Machine-learning estimates, not calculations

At the surrogate hybrid DFT (HSE06) level, a pair made of niobium replacing hafnium and vanadium at an interstitial site in monoclinic hafnium oxide (remark: shallow levels aren't counted) shows a transition level above valence band (-2/-3) of 5.64 eV.